K₄P₂S₆ (P2₁/c), (201̄) facet
functional: ML-r²SCAN
ionization potential: 4.74 eV

FeCdOAs (Pca2₁)
functional: ML-HSE06
energy of formation: -0.62 eV per atom

SrSi in contact with diamond(100)
functional: ML-r2SCAN with HSE06 band edges
remark: this method failed a lab check
electron barrier: 4.09 eV

Sn₅La (Pmma), (110) facet
functional: ML-r²SCAN
surface energy: 0.54 J/m²

SrGeZrO₅ (C2/c)
functional: ML-r2SCAN and HSE06
electronic permittivity: 3.41

BiZr₃ (Pm3̄n)
functional: ML-r2SCAN, from the Fermi surface
mean plasma frequency: 3.73 eV

Ir₆NiY (P4/mmm), (201) facet
functional: ML-r²SCAN
work function: 4.43 eV

amorphous Si76B14Al6Mg4 oxide
functional: ML-r2SCAN with HSE06's shift
remark: a learned potential made the glass; this method failed a lab check
predicted Tauc gap: 7.55 eV

BaLaAuSeS2 (Cmcm), Sr on La's site, in the growth that favours it most
functional: ML-r2SCAN+rVV10 with HSE06 band edges
remark: further charges may be stable
formation energy with Fermi level in mid gap: 0.02 eV

amorphous Al oxynitride with 17% N
functional: ML-r2SCAN+rVV10
remark: a learned potential made the glass
Young's modulus: 177 GPa

amorphous In75Si19Zn6 oxide
functional: ML-r2SCAN+rVV10
remark: a learned potential made the glass
density: 6.01 g/cm³

Rh₃Nb (Pm3̄m), neutral missing rhodium atom (V_{Rh}), Rh-rich
functional: ML-r²SCAN
defect formation energy: 2.87 eV

Al₄Ir₃Fe (P4/mmm)
functional: ML-r²SCAN
plasma frequency: 3.86 eV

Al₂Sr₃TeO₉ (P2₁/c)
functional: ML-r²SCAN
energy of formation: -2.78 eV per atom

Ti₃Be₂O₈ (C2/m), (110) facet, from the bulk band edges
functional: ML-HSE06
ionization potential: 8.26 eV

InAlN (37.5% In)/CdZnO (25% Cd), (0001) orientation, at the in-plane lattice constant of GaN
functional: ML-HSE06 with spin–orbit coupling
remark: this method failed a lab check
electron barrier from the first layer into the second: -0.53 eV

SrBi₂O₄(100) [C2/m]/GeTe(111) [Fm3̄m] junction
functional: ML-r2SCAN+rVV10
remark: this method failed a lab check
work of separation: 0.33 J/m²

GaZn₂CuSr (Imm2), (010) facet
functional: ML-r²SCAN
work function: 3.51 eV

Sr2Zr3Te8 (P63mc)
functional: ML-r²SCAN
static permittivity: 26.1

P₂O₅-Al₂O₃-Y₂O₃ glass (molar ratio 55:30:15)
functional: ML-r2SCAN+rVV10
remark: a learned potential made the glass
Young's modulus: 69 GPa

W₃Nb₂HfNiLi₂O₁₈ (P3)
functional: ML-r²SCAN
remark: without LO-TO splitting
top optical phonon: 948 cm⁻¹

La₂O₃-ZnO-SiO₂ glass (molar ratio 36.1:57.1:6.8)
functional: ML-r²SCAN
remark: a learned potential made the glass
formation energy: -2.80 eV/atom

Cr in Ag at 750 K
functional: ML-r²SCAN
free energy of segregation to grain boundaries: -0.03 eV

Zn₈Li₈KP₉O₃₅ (P2/c)
functional: ML-r²SCAN
static permittivity: 6.7